Predictions of a model fitted to DFT for real and hypothetical materials:

1. Mn16SiC4 (C222): ML-r2SCAN meta-GGA shear modulus 83 GPa
2. GaNi2Pu (Pmma), (100)-oriented surface: ML-r2SCAN meta-GGA surface energy 1.40 J/m²
3. Ti6RhC4 (P-1), (001) surface: ML-r2SCAN meta-GGA surface energy 2.17 J/m²
4. Cu6Sn4S5 (C2/m), (510) surface: ML-r²SCAN+rVV10 surface energy 0.47 J/m²
5. CoSb2F12 (P-1), (001)-oriented surface, from the bulk band edges: ML-r²SCAN+U ionization potential 9.74 eV
6. Ta5Ti16LiC14O9 (P1), (121)-oriented surface: ML-r2SCAN meta-GGA work function 3.49 eV
7. a-P-Zr-O (cation ratio P:Zr = 61:39): ML-r²SCAN+rVV10 (remark: a learned potential made the glass) density 3.46 g/cm³
8. Ga0.625In0.375As/In0.5625Ga0.4375As0.1875Sb0.8125 interface grown on AlAs(001): ML-HSE06 + SOC (remark: this method failed a lab check) hole barrier from the first layer into the second -1.00 eV
9. tetragonal ZrO2(001) covered by Y2C(0001): ML-r²SCAN+rVV10 (remark: this method failed a lab check) work of separation 2.33 J/m²
10. LuTa7O19 (R-3): ML-r²SCAN+rVV10, averaged at 300 K mean hole mass 5.5 mₑ
11. Mo7Ta7Na2N15 (C2/m), (111)-oriented surface: ML-r2SCAN meta-GGA surface energy 1.99 J/m²
12. CuBaO2 (Cmcm), (010)-oriented surface, from the bulk band edges: ML-HSE06 hybrid DFT ionization potential 3.62 eV
13. LaFr2Cl5 (P2_1/c): ML-r²SCAN+rVV10 predicted band gap 4.89 eV
14. single-layer MoSi2N4 supported on Pb(110): ML-r²SCAN+rVV10 with HSE06 band edges (remark: this method failed a lab check) electron barrier 0.12 eV
15. Ba4Sb2O(001) covered by BaO(100): ML-r²SCAN+rVV10 (remark: this method failed a lab check) work of separation 0.56 J/m²
16. NbLaSi (C2/m), (10-1)-oriented surface: ML-r2SCAN meta-GGA surface energy 1.15 J/m²